These calculated values have been blurred a little, so none is exact

approximate HSE06 gives the Ga(Al)–Zn(Al) center in α-alumina a binding energy for Ga(Al)^{0} + Zn(Al)^{+1} -> (Ga(Al)–Zn(Al))^{+1} (energy cost of separating the pair) of -0.14 eV.
approximate HSE06 gives the Mg(C)–H(i) center in diamond (carbon) a binding energy for Mg(C)^{0} + H(i)^{+1} -> (Mg(C)–H(i))^{+1} (energy cost of separating the pair) of 3.17 eV.